Estimated by a model fitted to DFT

At the ML-estimated r2SCAN+rVV10 level, C2/m CuAl(001) on P4/mbm V3B2(110) shows a work of separation of 4.08 J/m^2.
At the ML-estimated r2SCAN+rVV10 level, hexagonal Sm(0001) on top of cubic Nb3Pt(111) shows a work of separation of 3.53 J/m^2.
At the ML-estimated r2SCAN+rVV10 level, monoclinic As2Se3(010) on top of cubic CsH(110) shows a work of separation of 0.44 J/m^2.
At the ML-estimated r2SCAN+rVV10 level, cubic Rb2PtCl6(111) on top of β-Zr2N2S(0001) shows a work of separation of 0.49 J/m^2.
At the ML-estimated r2SCAN+rVV10 level, cubic LaPb3(100) on top of CaFe2O4-type SrY2O4(001) (remark: this method failed a lab check: work of separation) shows a work of separation of 1.1 J/m^2.
At the ML-estimated r2SCAN+rVV10 level, cubic LaSe(100) on top of hexagonal AlB2(0001) shows a work of separation of 2.39 J/m^2.
At the ML-estimated r2SCAN+rVV10 level, orthorhombic TiSi(110) on top of cubic TbHg(100) shows a work of separation of 2.85 J/m^2.
According to ML-estimated r2SCAN+rVV10, Ru(0001) on CoSi(110) (FeSi structure) (remark: this method has passed no lab check, and failed one on pairs that react) has a work of separation of 4.09 J/m^2.
At the ML-estimated r2SCAN+rVV10 level, B2 NdZn(111) on top of fcc Cu(100) shows a work of separation of 2.65 J/m^2.
At the ML-estimated r2SCAN+rVV10 level, cubic Ar(110) on top of monoclinic ScTaO4(110) shows a work of separation of 0.19 J/m^2.
According to ML-estimated r2SCAN+rVV10, cubic Cu3TaS4(100) on top of rhombohedral LiCoO2(10-14) has a work of separation of 0.86 J/m^2.
At the ML-estimated r2SCAN+rVV10 level, face-centered cubic Rh(111) on top of δ-TaNi3(001) shows a work of separation of 4.8 J/m^2.
According to ML-estimated r2SCAN+rVV10, Pm-3m LaZn(110) on Pm-3m PrHg(111) has a work of separation of 1.77 J/m^2.
At the ML-estimated r2SCAN+rVV10 level, monoclinic Cu2GeSe3(010) on top of orthorhombic Ca3VN3(001) shows a work of separation of 1.66 J/m^2.
According to ML-estimated r2SCAN+rVV10, face-centered cubic Al(110) on top of cubic KZnF3(110) (remark: this method failed a lab check: work of separation) has a work of separation of 1.16 J/m^2.
According to ML-estimated r2SCAN+rVV10, the CuAu(101)/RuB2(110) interface (remark: this method has passed no lab check, and failed one on pairs that react) has a work of separation of 2.93 J/m^2.
At the ML-estimated r2SCAN+rVV10 level, I4/mcm Co2B(101) on I4/mcm Hf2Si(101) shows a work of separation of 4.29 J/m^2.
According to ML-estimated r2SCAN+rVV10, P63/mmc Os(0001) on Pm-3m Sc3InN(111) has a work of separation of 4.4 J/m^2.
According to ML-estimated r2SCAN+rVV10, cubic GaAs(100) on top of cubic Cu3NbS4(100) has a work of separation of 1.04 J/m^2.
At the ML-estimated r2SCAN+rVV10 level, Fe2P-type Pd2Si(10-10) on top of cubic Nb3Pt(110) shows a work of separation of 4.13 J/m^2.
At the ML-estimated r2SCAN+rVV10 level, cubic Ta3Al2C(110) on top of cubic TmAu(110) shows a work of separation of 3.07 J/m^2.
According to ML-estimated r2SCAN+rVV10, Pnma HfSi(210) on P6/mmm YCu5(10-10) has a work of separation of 2.69 J/m^2.
At the ML-estimated r2SCAN+rVV10 level, Pnma BeAl2O4(100) on P-4m2 Si3Ge(210) [diamond structure (310)] shows a work of separation of 1.89 J/m^2.
At the ML-estimated r2SCAN+rVV10 level, cubic LaPt2(111) on top of rhombohedral NaRhO2(0001) (remark: this method failed a lab check: work of separation) shows a work of separation of 1.61 J/m^2.